Learned estimates of DFT results for known or invented materials (not simulated directly)

At the ML-HSE06 level, orthorhombic perovskite CrYbO3 shows an estimated band gap Eg of 3.29 eV.
At the ML-HSE06 level, monoclinic Sr2ScPaO6 [C2/m] shows an estimated band gap Eg of 5.39 eV.
At the ML-HSE06 level, CaTcO3 [R3c] shows an estimated band gap Eg of 2.69 eV.
According to ML-HSE06, C13H17NO4S [P21] has an estimated band gap Eg of 5.11 eV.
According to ML-HSE06, trigonal SrSeMnO6 [P312] has an estimated band gap Eg of 4.15 eV.
According to ML-HSE06, monoclinic TmLuCl6 [C2] (remark: 4f levels left out) has an estimated band gap Eg of 6.21 eV.
At the ML-DD-r2SCANH with spin-orbit coupling level, tetragonal Ba6Zn6HfS14 [I4/mcm] shows an estimated band gap Eg of 3.46 eV.
According to ML-HSE06, triclinic Ag4Ta7NbF48 [P1] has an estimated band gap Eg of 3.01 eV.
According to ML-HSE06, triclinic C9H10N2S2 [P-1] has an estimated band gap Eg of 3.30 eV.
At the ML-DD-r2SCANH with spin-orbit coupling level, tetragonal CaTiN2 [P4/nmm] shows an estimated band gap Eg of 2.14 eV.
According to ML-HSE06, triclinic CsC2N7O6 [P-1] has an estimated band gap Eg of 3.88 eV.
At the ML-HSE06 level, monoclinic Sc4N2Te2Se [C2/m] shows an estimated band gap Eg of 0.68 eV.
According to ML-HSE06, C7H6Br4N2O2 [Cc] has an estimated band gap Eg of 4.03 eV.
According to ML-HSE06, orthorhombic BaZn2F7 [Cmmm] has an estimated band gap Eg of 0.00 eV.
At the ML-HSE06 level, tetragonal KCa4Sb3O [I4/mcm] shows an estimated band gap Eg of 1.54 eV.
At the ML-HSE06 level, orthorhombic Ba2SrCa6Pb12S21 [Fmm2] shows an estimated band gap Eg of 1.89 eV.
At the ML-DD-r2SCANH with spin-orbit coupling level, triclinic K2Nb3F9 [P-1] shows an estimated band gap Eg of 3.83 eV.
At the ML-HSE06 level, monoclinic Mg4InPSe4 [Cc] shows an estimated band gap Eg of 2.63 eV.
At the ML-HSE06 level, orthorhombic Fe8OsAl6Si9 [Cmmm] shows an estimated band gap Eg of 0.37 eV.
According to ML-HSE06, monoclinic NaSbH2Cl8 [C2/m] has an estimated band gap Eg of 3.25 eV.
According to ML-HSE06, monoclinic TlAgSe3 [C2/c] has an estimated band gap Eg of 0.66 eV.
At the ML model of an optimally tuned hybrid with spin-orbit coupling level, triclinic Ho2Te5P2O15 [P1] (remark: 4f levels left out) shows an estimated band gap Eg of 4.57 eV.
At the ML-HSE06 level, monoclinic MgSiAsP [Cc] shows an estimated band gap Eg of 1.87 eV.
At the ML-HSE06 level, tetragonal Mg2PbSiAs4 [I-4] shows an estimated band gap Eg of 1.15 eV.
According to ML-HSE06, triclinic C16H14BrIrTe4 [P-1] has an estimated band gap Eg of 1.66 eV.
At the ML-HSE06 level, Nd5NiS4 [C2/m] (remark: 4f levels left out) shows an estimated band gap Eg of 0.00 eV.
At the ML-HSE06 level, triclinic Si15H24C2N4O6 [P1] shows an estimated band gap Eg of 5.13 eV.
According to ML-HSE06, monoclinic KSi(C2O4)F [P21/c] has an estimated band gap Eg of 5.01 eV.
At the ML-HSE06 level, monoclinic Pr2Po4O11 [C2/c] (remark: 4f levels left out) shows an estimated band gap Eg of 3.85 eV.
At the ML-HSE06 level, monoclinic Yb2Ca2NiGe2O10 [P21/c] shows an estimated band gap Eg of 4.18 eV.
At the ML-PBE0 level, Y5GaTiSi5O21 [P1] shows an estimated band gap Eg of 6.07 eV.
According to ML-HSE06, trigonal Zn4Cr3Ni3AgRh19 [P-3m1] has an estimated band gap Eg of 0.00 eV.